ordered HfGa0.5Al0.5 [P21/c, #14], neutral gallium vacancy, Ga-rich growth conditions by ML-r²SCAN → defect formation enthalpy ΔHf 2.94 eV
Ge1−xSnx (x = 0.03125)/Si1−xGex (x = 0.03125), (110) orientation, at the in-plane lattice constant of Ge by ML-HSE06 with spin–orbit coupling (remark: this method failed a lab check) → valence band lineup (Ge0.96875Sn0.03125 measured from Si0.96875Ge0.03125) 0.62 eV